Estimated by a model fitted to DFT

Task: estimate the surrogate HSE06 result for Al substituting for Si next to Y in place of one Si atom in beta-Si3N4.
Answer: binding energy (positive if they attract) (Fermi level at the conduction band's bottom) -0.72 eV

Q: What does ML-predicted HSE06 give for N on the C sublattice directly beside the Be_i defect in diamond (C)?
A: The fixed-charge binding energy for N_C(+1) + Be_i(+1) → N_C–Be_i(+2) is -0.8 eV.

Q: What does surrogate HSE06 give for the Ta_Zn-Se_i complex in zinc-blende ZnSe?
A: The complex binding energy for total charge +1 is 0.58 eV.

Q: What does ML-predicted HSE06 give for Cl on O's site next to Ge on La's site in A-La2O3?
A: The charge-conserving binding energy for Cl_O(+1) + Ge_La(-3) → Cl_O–Ge_La(-2) is 1.44 eV.

Q: What does ML-HSE06 give for Y occupying one Ga site in the first coordination shell of one C atom in place of a host As atom in zinc-blende GaAs?
A: The binding energy (positive if they attract) (C_As(-1) + Y_Ga(0) → C_As–Y_Ga(-1)) is 0.31 eV.

Task: estimate the surrogate HSE06 result for Cl on the O sublattice as a nearest neighbour of N substituting for O in cuprite Cu2O.
Answer: stabilization energy of the pair in Cl_O(-1) + N_O(-1) → Cl_O–N_O(-2) -0.34 eV

Q: What does ML-HSE06 give for antimony at a molybdenum site next to interstitial beryllium in molybdenite (MoS2) (space group P63/mmc)?
A: The Fermi-level-dependent binding energy at the conduction band's bottom is 0.3 eV.

Task: estimate the ML-predicted HSE06 result for Ba substituting for Hf paired with Ti at a Hf site in HfO2 (space group Pca21).
Answer: binding energy at E_F = the conduction band's bottom -0.38 eV

Task: estimate the estimated HSE06 result for Na at an interstitial site in the first coordination shell of a single Na interstitial in ceria (CeO2) (space group Fm-3m).
Answer: binding energy of the neutral pair 0.08 eV

Q: What does surrogate HSE06 give for a K atom at an interstitial site next to a K atom at an interstitial site in α-quartz SiO2?
A: The binding energy in the neutral charge state is 3.9 eV.

Q: What does surrogate HSE06 give for the F_O-Na_Al complex in corundum (Al2O3)?
A: The binding energy evaluated at the valence band's top is 0.25 eV.

Q: What does ML-estimated HSE06 give for Cu on the Sr sublattice directly beside Ca substituting for Sr in antiferrodistortive SrTiO3?
A: The binding energy (positive if they attract) (Ca_Sr(0) + Cu_Sr(0) → Ca_Sr–Cu_Sr(0)) is -0.08 eV.

Task: estimate the surrogate HSE06 result for a complex of gallium in place of one beryllium atom and hafnium substituting for beryllium in wurtzite BeO.
Answer: binding energy associated with Ga_Be(+1) + Hf_Be(0) → Ga_Be–Hf_Be(+1) 1.4 eV

Task: estimate the ML-predicted HSE06 result for a Hf atom occupying a Ga site paired with a F interstitial in alpha-GaN.
Answer: binding energy of the pair in charge state +1 0.58 eV

Task: estimate the ML-estimated HSE06 result for a nearest-neighbor pair of an extra, interstitial fluorine atom and substitutional indium on the zinc sublattice in wurtzite ZnO.
Answer: binding energy of the pair in charge state +1 0.14 eV

Q: What does ML-estimated HSE06 give for a nearest-neighbor pair of hafnium at a zirconium site and germanium replacing a silicon atom in ZrSiO4 (space group I41/amd)?
A: The charge-neutral pair binding energy is 0.05 eV.